A molybdenum atom occupying a hydrogen lattice site (Mo_H) in C19H12ClN3O (space group P-1) was studied in ML-HSE06 (remark: further charges may be stable), where its (1+/0) CTL below the CBM equals 1.85 eV.

Within ML-r²SCAN+U, CsMgCrCl6 (space group Imma) is found to have a ferromagnetic stabilization energy relative to the lowest competing magnetic order of -1 meV per magnetic atom.

Within ML-r2SCAN, LaYNiPt (space group Amm2) is found to have a total DOS at the Fermi energy of 0.71 per eV per atom.

Al8FeBi7O24 (space group Pnma) was studied in ML-r²SCAN+U, where its stiffness coefficient c44 equals 93.3 GPa.

Within ML-r2SCAN, BaTiNb2O8 (space group P-3m1) is found to have an effective electron mass in the c direction of 6.5 mₑ.

Within ML-r2SCAN, Al6In2Ag16Pt3Au9 (space group C2) is found to have a stiffness coefficient c44 of 36.3 GPa.

Within ML-HSE06, Cs2RbTl(CN)6(10-1) surface (space group P21/c) (from the bulk band edges) is found to have an electron affinity of 1.42 eV.

Within ML-r²SCAN+rVV10, BeTc2O8 (space group P-3m1) is found to have an effective electron mass in the c direction of 4.7 mₑ.

Within ML-r2SCAN, K4SnO4 (potassium orthostannate) (space group P-1) is found to have an estimated a_V (lowest direct gap) of -2.42 eV.

Within ML-r2SCAN, Tl4CuSeO6 (space group P-1) (at 300 K) is found to have a lattice thermal conductivity κ_L of 0.56 W/m·K.

Within ML-r²SCAN+U, CuMn2(P2O7)2 (space group P21/c) is found to have a stiffness coefficient c33 of 119 GPa.

KThPt4 (space group R32) was studied in ML-r2SCAN, where its imaginary part of the dielectric function at 633 nm equals 18.9.